* Ba₂RhSc₃Bi₄ intermetallic in P4̄m2, No. 115: ML-r2SCAN+rVV10 maximum Drude plasma frequency 2.66 eV
* scandium manganese platinum hydride Sc₂MnPtH₈ in Cmmm, No. 65: ML-r²SCAN predicted E_gap with SO coupling 0.02 eV